{"compound": "ordered ZnSe0.875S0.125", "space_group": "F-43m", "system": "Fe substituting for Zn", "method": "ML-HSE06", "remark": "further charges may be stable", "(+/0) donor level above the valence band [eV]": 0.37}
{"compound": "Ga2O3", "space_group": "Pbcn", "system": "H interstitial", "method": "ML-r2SCAN with HSE06 band edges", "remark": "further charges may be stable", "(+/0) donor level above the valence band [eV]": 4.32}
{"compound": "InGa2Te3", "space_group": "C2/m", "system": "At on Te's site", "method": "ML-r2SCAN+rVV10 with HSE06 band edges", "remark": "further charges may be stable", "(+/0) donor level above the valence band [eV]": 1.13}
{"compound": "LaMg3Bi3", "space_group": "R-3", "system": "Bi vacancy", "method": "ML-HSE06", "remark": "further charges may be stable", "(+/0) donor level above the valence band [eV]": 0.81}
{"compound": "LiAgGa2S4", "space_group": "Pmn21", "system": "Co on Li's site", "method": "ML-r2SCAN+rVV10 with HSE06 band edges", "remark": "further charges may be stable", "(+/0) donor level above the valence band [eV]": 1.94}
{"compound": "ordered InAs0.25P0.75", "space_group": "P-43m", "system": "Se substituting for P", "method": "ML-DD-RSH-CAM", "remark": "further charges may be stable", "(+/0) donor level above the valence band [eV]": 1.17}
{"compound": "Mg6GeO8", "space_group": "Fm-3m", "system": "Hg on O's site", "method": "ML-r2SCAN with HSE06 band edges", "remark": "further charges may be stable", "(+/0) donor level above the valence band [eV]": 3.90}
{"compound": "Mg2TiO4", "space_group": "Cc", "system": "Nb on Ti's site", "method": "ML-HSE06", "remark": "further charges may be stable", "(+/0) donor level above the valence band [eV]": 3.90}
{"compound": "BaP3", "space_group": "C2/m", "system": "O on P's site", "method": "ML-r2SCAN+rVV10 with HSE06 band edges", "remark": "further charges may be stable", "(+/0) donor level above the valence band [eV]": 0.40}
{"compound": "Ba3V2O8", "space_group": "R-3m", "system": "F on O's site", "method": "ML-r2SCAN with HSE06 band edges", "remark": "further charges may be stable", "(+/0) donor level above the valence band [eV]": 3.76}
{"compound": "BeCN2", "space_group": "I-4m2", "system": "Zr on Be's site", "method": "ML-HSE06", "remark": "further charges may be stable", "(+/0) donor level above the valence band [eV]": 2.64}
{"compound": "MgZnSeS", "space_group": "P3m1", "system": "Hf on Mg's site", "method": "ML-HSE06", "remark": "further charges may be stable", "(+/0) donor level above the valence band [eV]": 2.73}